Surrogate-model predictions

P63/mcm Hf5Si3(10-11) on P-4m2 AlInP2(100) [zincblende (110)] / ML-estimated r²SCAN+rVV10 (remark: this method failed a lab check: work of separation) / separation work: 2.2 J m-2
Co2Si(100) on a Zr3GeO8(001) substrate / ML-estimated r²SCAN+rVV10 (remark: this method failed a lab check: work of separation) / separation work: 2 J m-2